Estimates, from a fitted model

Columns: ML-estimated longitudinal sound velocity [km/s]; ML-estimated average atomic volume [Å³]; ML-estimated Debye temperature θ_D [K]; ML-estimated bulk modulus B [GPa]; ML-estimated Youngs modulus [GPa]
F2 2.49 15.15 157 4.01 8.9
Er2Ti6B3P2S5 6.8 14.87 500 134 207
Al0.56In0.44P 6.0 22.5 392 79 105
SmEr3 2.97 31.0 172 42.6 60
Co3Ge 5.4 11.36 391 192 182
ZrVAs 6.1 16.56 430 148 227
Sc2GaCl9 3.56 26.5 212 15.9 25.1
In6MoO12 5.9 12.18 412 171 173
BaMn1.12Fe0.88As2 4.11 22.2 266 55 82
CuAlI2 (space group I-42d) 2.84 31.2 150 22.4 26.5
MnZnNi2Sb2 4.57 17.30 290 95 115
EuAl0.6Ga1.4As2 (space group P2/m) 4.21 23.8 268 56 87
Cu0.4Co0.6MgSb 4.78 19.38 319 78 108
Ge2CS 4.44 18.19 288 39.4 68
Mn1.071Ag0.016Cu0.004Zn0.009Te 3.57 26.3 190 38.0 48.8
Gd0.04Pr0.96 2.73 34.4 152 30.1 38.5
ScIn2 (space group Fd-3m) 4.06 22.6 248 71 86
BiOsS 4.46 19.42 307 135 200
Cd2Sn2SbP3 4.25 27.0 250 60 67
CuH8C4O7 (space group P-1, triclinic) 4.05 9.40 337 17.4 26.7
Li8Cu2Ge3 4.97 14.60 397 44.4 74
GaGeSe3 3.32 24.2 205 40.4 48.1
Ba0.42Ni4Sb10.9Sn1.1 4.22 23.0 254 82 109
AsSc6Se5 5.3 20.2 337 88 112